* HfPbBeGe3Se (space group Cmcm): ML-r²SCAN predicted band gap 0.00 eV
* RbCr3GeS4O4 (space group Cm, #8): ML-r2SCAN+U predicted band gap 0.04 eV
* LaSr3Mg2 (space group P4/mmm, #123): ML-r²SCAN predicted band gap 0.00 eV
* Ti2CAs (space group R3m, #160): ML-r²SCAN predicted band gap 0.00 eV
* Ta3As2O10F5 (space group C2): ML-r²SCAN predicted band gap 4.14 eV
* Li3Fe5O8 (space group R-3m, #166): ML-r²SCAN predicted band gap 0.00 eV
* AlVO(BO3) (space group P21/c, #14): ML-r2SCAN+U predicted band gap 2.68 eV
* Sc3CSbN (space group P-3m1, #164): ML-r²SCAN predicted band gap 0.00 eV
* Ba4H6O (space group P63mc): ML-r²SCAN predicted band gap 3.36 eV
* Ba3YNb2O9 (space group P-3m1, #164): ML-SCAN predicted band gap 0.00 eV
* Sr2ThCu3Te3As5Se4 (space group P21/c, #14): ML-r²SCAN predicted band gap 0.57 eV
* Ba4RhSn (space group C2/c, #15): ML-r²SCAN predicted band gap 0.00 eV
* AlCdNiW5 (space group P3m1): ML-r²SCAN predicted band gap 0.00 eV
* Ca5Ag2Sb (space group I4/mcm): ML-r²SCAN predicted band gap 0.00 eV
* Ba2Ir3CuSn4 (space group P-4m2, #115): ML-r²SCAN predicted band gap 0.00 eV
* Mo4N2H (space group R3m, #160): ML-r²SCAN predicted band gap 0.00 eV